* La4PTe3 [P2/c]: ML-DFT-r2SCAN Drude plasma frequency calculated with r2SCAN 2.94 eV
* Al7Cu5Zr [Imm2]: ML-DFT-r2SCAN ω_p 4.18 eV
* CaFe4Mg [F-43m]: ML-DFT-r2SCAN ω_p 4.01 eV
* AlB2Ir5Ti2 [P4/mbm]: ML-DFT-r2SCAN ω_p 3.67 eV
* CoNi4Cu [Pmmm]: ML-DFT-r2SCAN ω_p 6.21 eV
* Fe2V3W [P4/mmm]: ML-DFT-r2SCAN ω_p 4.33 eV
* Ni6PdPt3 [P2_1/m]: ML-DFT-r2SCAN ω_p 4.88 eV
* Ag2Lu3Ni5O15Pt [C2/m]: ML-r2SCAN+U ω_p 1.05 eV
* Gd3NP [Cmcm]: ML-DFT-r2SCAN ω_p 2.22 eV
* Al3Bi2InSb9Sn10 [R3m]: ML-r2SCAN+rVV10 ω_p 1.89 eV
* Al2In4Zr [I4mm]: ML-DFT-r2SCAN ω_p 4.44 eV
* Co2Ir2ScSi2Y8 [P-1]: ML-DFT-r2SCAN ω_p 1.57 eV
* Ag6AuCa3Si2 [I4mm]: ML-DFT-r2SCAN ω_p 3.85 eV
* AgCa4Pd3 [Pmm2]: ML-DFT-r2SCAN ω_p 3.92 eV
* Ta2Al3 [C2/m]: ML-DFT-r2SCAN ω_p 4.12 eV
* Fe5P3Yb [Pnma]: ML-DFT-r2SCAN ω_p 1.57 eV
* Ag3Al2La6Nb2 [P-3m1]: ML-DFT-r2SCAN ω_p 2.39 eV
* CoNiSi4Y2 [Amm2]: ML-DFT-r2SCAN ω_p 4.38 eV
* Ag4Sr [Fmmm]: ML-DFT-r2SCAN ω_p 5.09 eV
* MoNiP2 [P63/mmc]: ML-DFT-r2SCAN ω_p 3.39 eV
* Fe15Ge2Si14Tm9 [Imm2]: ML-DFT-r2SCAN ω_p 1.46 eV
* CuSiTa [Pnma]: ML-DFT-r2SCAN ω_p 2.11 eV
* AlBa2P3Pt4 [P-4m2]: ML-DFT-r2SCAN ω_p 4.12 eV
* MgZr2Ag2 [Immm]: ML-DFT-r2SCAN ω_p 3.82 eV